Within ML-r²SCAN, orthorhombic Gd4Al16Fe3CoCu [Cmmm] is found to have an unscreened plasma frequency of 2.44 eV. cubic Mn3CdHg2 [Pm-3m] was studied in ML-r²SCAN, where its unscreened plasma frequency equals 4.50 eV. trigonal Li6Sr2Mg [P-3m1] was studied in ML-r²SCAN, where its unscreened plasma frequency equals 3.97 eV. triclinic Nb18V2Si4MoW2 [P-1] was studied in ML-r²SCAN, where its unscreened plasma frequency equals 2.58 eV. rhombohedral BiCdAl2O6 [R3] was studied in ML-r²SCAN, from the Fermi surface, where its average plasma frequency ωp equals 1.40 eV. rhombohedral LuNi3 [R-3m] was studied in ML-r²SCAN, where its unscreened plasma frequency equals 2.95 eV. tetragonal Ru2RhAl3 [P4/mmm] was studied in ML-r²SCAN, where its unscreened plasma frequency equals 6.30 eV. Within ML-r²SCAN, Hf2ZrIrAu2Al3 [Amm2] is found to have an unscreened plasma frequency of 3.00 eV. orthorhombic Ho2NiSi6 [Cmmm] was studied in ML-r²SCAN, where its unscreened plasma frequency equals 4.40 eV. orthorhombic TaCoSi [Pnma] was studied in ML-r²SCAN, where its unscreened plasma frequency equals 1.48 eV. inverse Heusler Fe2CoGa was studied in ML-r²SCAN, where its unscreened plasma frequency equals 6.39 eV. Within ML-r²SCAN, Mn4ZnGeN2 [P-6m2] is found to have an unscreened plasma frequency of 2.44 eV. Within ML-r²SCAN, tetragonal Y2Rh3IrGa4 [P-4m2] is found to have an unscreened plasma frequency of 4.17 eV. orthorhombic CrRh2Pt [Ama2] was studied in ML-r²SCAN, where its unscreened plasma frequency equals 3.89 eV. orthorhombic MgRuNiGa [Cmme] was studied in ML-r²SCAN, where its unscreened plasma frequency equals 4.72 eV. Within ML-r²SCAN, BaSn10Ag2 [Fmmm] is found to have an unscreened plasma frequency of 4.89 eV. orthorhombic La4AgSiN [Cmcm] was studied in ML-r²SCAN, where its unscreened plasma frequency equals 1.20 eV. Within ML-r²SCAN, from the Fermi surface, tetragonal SrGa4Zn [I-42m] is found to have an average plasma frequency ωp of 4.81 eV. Within ML-r²SCAN, tetragonal Cu2IrAu [P4/mmm] is found to have an unscreened plasma frequency of 5.61 eV. orthorhombic Hf4SiWN [Cmcm] was studied in ML-r²SCAN, where its unscreened plasma frequency equals 2.86 eV. Within ML-r²SCAN, tetragonal Zr2MoZn [P4/mmm] is found to have an unscreened plasma frequency of 4.82 eV. tetragonal Sc35Ag5P8Se32 [I4/mmm] was studied in ML-r²SCAN+rVV10, where its unscreened plasma frequency equals 2.45 eV. ThRu [Cmcm] was studied in ML-r²SCAN, where its unscreened plasma frequency equals 4.31 eV. Sc4GaGe3 [Pmm2] was studied in ML-r²SCAN, where its unscreened plasma frequency equals 3.56 eV. Mn2Sn2Te5Se4 [C2/m] was studied in ML-r²SCAN+rVV10, from the Fermi surface, where its average plasma frequency ωp equals 2.21 eV. Within ML-r²SCAN+rVV10, ThSb [Fm-3m] is found to have an unscreened plasma frequency of 5.04 eV. rhombohedral Ti3Co4Be7Si [R-3m] was studied in ML-r²SCAN, where its unscreened plasma frequency equals 2.61 eV. orthorhombic Er2Al3Ge5 [Ibam] was studied in ML-r²SCAN, where its unscreened plasma frequency equals 4.44 eV. Ca12MgAl3Zn4Ru3 [P-3m1] was studied in ML-r²SCAN, where its unscreened plasma frequency equals 2.51 eV. Within ML-r²SCAN, monoclinic Mg4IrGe [C2/c] is found to have an unscreened plasma frequency of 3.25 eV. monoclinic Zr8C3N4 [C2/m] was studied in ML-r²SCAN, from the Fermi surface, where its average plasma frequency ωp equals 3.76 eV. Within ML-r²SCAN, tetragonal Si5Pt4 [I4/mmm] is found to have an unscreened plasma frequency of 4.29 eV.